Estimated by a model fitted to DFT

θ-Al₂O₃, Sb_Al–V_O pair by ML-predicted DFT-HSE06 (remark: shallow levels aren't counted) -> (-/2-) level relative to the valence band maximum 5.87 eV
β-N₄Si₃ (space group P6₃/m, no. 176), O_N–Beᵢ pair by ML-estimated DFT-HSE06 (remark: shallow levels aren't counted) -> (+/-) level relative to the valence band maximum 3.79 eV
wurtzite GaN (space group P63mc), interstitial N next to interstitial Na by ML-predicted DFT-HSE06 (remark: shallow levels aren't counted) -> (2+/+) level relative to the valence band maximum 1.18 eV
diamond-cubic Ge (space group Fd-3m), Ti on Ge's site next to interstitial N by ML-DFT-HSE06 (remark: shallow levels aren't counted) -> (0/-) level relative to the valence band maximum 0.5 eV
4H-CSi, F_C–Pt_Si pair by surrogate DFT-HSE06 (remark: shallow levels aren't counted) -> (0/-) level relative to the valence band maximum 2.3 eV
GaInO₄Zn (space group P2/m, no. 10), Sn_Ga–Sn_Zn pair, an ordered alloy by surrogate DFT-HSE06 (remark: shallow levels aren't counted) -> (2+/+) level relative to the valence band maximum 2.86 eV
N₂OSi₂ (space group Cmc2₁, no. 36), Si_O–Sn_Si pair by ML-estimated DFT-HSE06 (remark: shallow levels aren't counted) -> (-/2-) level relative to the valence band maximum 4 eV
monoclinic HfO₂, Mg_Hf–Oᵢ pair by surrogate DFT-HSE06 (remark: shallow levels aren't counted) -> (0/2-) level relative to the valence band maximum 1.73 eV
monoclinic O₂Zr (space group P2₁/c, no. 14), Ti_Zr–W_Zr pair by ML-predicted DFT-HSE06 (remark: shallow levels aren't counted) -> (2+/+) level relative to the valence band maximum 3.04 eV
2H-MoS₂ (space group P6₃/mmc, no. 194), Ta_Mo–Niᵢ pair by ML-predicted DFT-HSE06 (remark: shallow levels aren't counted) -> (0/-) level relative to the valence band maximum 1.2 eV
AlN, Nb_Al–Hᵢ pair by ML-estimated DFT-HSE06 (remark: shallow levels aren't counted) -> (+/0) level relative to the valence band maximum 3.76 eV
beta-Ga₂O₃ (space group C2/m, no. 12), Te_O–V_Ga pair by ML-estimated DFT-HSE06 (remark: shallow levels aren't counted) -> (+/0) level relative to the valence band maximum 2.51 eV
HfO₄Zr (space group Pc, no. 7), Si_Hf–Oᵢ pair, an ordered alloy by ML-DFT-HSE06 (remark: shallow levels aren't counted) -> (+/0) level relative to the valence band maximum 1.14 eV
rhombohedral AlLaO₃ (space group R3̄c, no. 167), Ge_Al–Si_Al pair by estimated DFT-HSE06 (remark: shallow levels aren't counted) -> (2+/+) level relative to the valence band maximum 4.85 eV
rutile O₂Sn, Cl_O–Ga_Sn pair by ML-predicted DFT-HSE06 (remark: shallow levels aren't counted) -> (3+/+) level relative to the valence band maximum 0.17 eV
alpha-quartz SiO2 (space group P3221), Na on Si's site next to interstitial Cu by ML-DFT-HSE06 (remark: shallow levels aren't counted) -> (2+/+) level relative to the valence band maximum 0.19 eV
diamond (C), As_C–Naᵢ pair by ML-DFT-HSE06 (remark: shallow levels aren't counted) -> (+/0) level relative to the valence band maximum 4.05 eV
BN (space group F4̄3m, no. 216), C_B–Fᵢ pair by ML-predicted DFT-HSE06 (remark: shallow levels aren't counted) -> (2+/+) level relative to the valence band maximum 0.3 eV
MgO, F_O–Fe_Mg pair by surrogate DFT-HSE06 (remark: shallow levels aren't counted) -> (2+/+) level relative to the valence band maximum 2.72 eV
Si, Al_Si–Ga_Si pair by ML-estimated DFT-HSE06 (remark: shallow levels aren't counted) -> (-/2-) level relative to the valence band maximum 0.85 eV
alpha-CaF₂, Ti_Ca–Coᵢ pair by estimated DFT-HSE06 (remark: shallow levels aren't counted) -> (5+/4+) level relative to the valence band maximum 0.82 eV
2H-WS2 (space group P63/mmc), F on S's site next to interstitial vanadium (V, which isn't a vacancy) by estimated DFT-HSE06 (remark: shallow levels aren't counted) -> (+/0) level relative to the valence band maximum 0.96 eV
AsGa, Fe_Ga–Fe_Ga pair by surrogate DFT-HSE06 (remark: shallow levels aren't counted) -> (0/-) level relative to the valence band maximum 0.6 eV
cubic AsB, Y_B–Fᵢ pair by surrogate DFT-HSE06 (remark: shallow levels aren't counted) -> (+/-) level relative to the valence band maximum 0.47 eV